Machine-learning estimates, not calculations

{"formula": "β-SiC", "case": "pair made of substitutional indium on the carbon site and substitutional zirconium on the silicon site", "xc": "estimated hybrid DFT (HSE06)", "binding energy of the complex (positive means attraction) for In_C^- + Zr_Si^0 ⇌ (In_C–Zr_Si)^- [eV]": 0.19}
{"formula": "wurtzite ZnO", "sg": "P6_3mc", "case": "pair made of substitutional chlorine on the oxygen site and substitutional germanium on the zinc site", "xc": "ML-estimated hybrid DFT (HSE06)", "remark": "shallow levels aren't counted", "(3+/+) transition level above the valence band [eV]": 1.71}
{"formula": "rutile TiO2", "sg": "P42/mnm", "case": "Hf on Ti's site next to Y on Ti's site", "xc": "estimated hybrid DFT (HSE06)", "remark": "shallow levels aren't counted", "acceptor ionization energy (0/-) [eV]": 0.39}
{"formula": "alpha-Al2O3", "sg": "R-3c", "case": "pair made of substitutional arsenic on the oxygen site and substitutional yttrium on the aluminum site", "xc": "ML-estimated hybrid DFT (HSE06)", "binding energy of the complex (positive means attraction) for As_O^+ + Y_Al^0 ⇌ (As_O–Y_Al)^+ [eV]": 0.57}
{"formula": "HfZrO4", "sg": "Pc", "case": "Fe on Zr's site next to Zn on Zr's site, an ordered alloy", "xc": "ML-estimated hybrid DFT (HSE06)", "binding energy of the complex (positive means attraction) for EF at midgap [eV]": -0.12}
{"formula": "monoclinic HfO2", "case": "pair made of substitutional boron on the hafnium site and substitutional iron on the hafnium site", "xc": "ML-hybrid DFT (HSE06)", "binding energy of the complex (positive means attraction) for B_Hf^- + Fe_Hf^0 ⇌ (B_Hf–Fe_Hf)^- [eV]": 0.48}
{"formula": "ZrO2", "sg": "P2_1/c", "case": "cobalt hopping between interstitial positions, monoclinic, q = +2", "xc": "ML-predicted DFT (r2SCAN)", "migration barrier [eV]": 3.14}
{"formula": "diamond cubic Si", "case": "pair made of interstitial carbon and interstitial nickel", "xc": "surrogate hybrid DFT (HSE06)", "binding energy of the complex (positive means attraction) for C_i^+ + Ni_i^0 ⇌ (C_i–Ni_i)^+ [eV]": 0.73}
{"formula": "ceria (CeO2)", "sg": "Fm-3m", "case": "Sc on Ce's site next to Sn on Ce's site", "xc": "ML-hybrid DFT (HSE06)", "binding energy of the complex (positive means attraction) for neutral defects [eV]": 0.37}
{"formula": "cubic BN", "case": "pair made of substitutional tin on the boron site and substitutional tin on the boron site", "xc": "ML-estimated hybrid DFT (HSE06)", "remark": "shallow levels aren't counted", "(2+/0) transition level above the valence band [eV]": 4.15}
{"formula": "zinc-blende GaP", "sg": "F-43m", "case": "pair made of substitutional tin on the gallium site and interstitial hydrogen", "xc": "ML-estimated hybrid DFT (HSE06)", "binding energy of the complex (positive means attraction) for EF at the CBM [eV]": 0.76}
{"formula": "wurtzite GaN", "case": "pair made of substitutional titanium on the gallium site and interstitial carbon", "xc": "estimated hybrid DFT (HSE06)", "remark": "shallow levels aren't counted", "(2+/+) double donor level above the valence band [eV]": 1.02}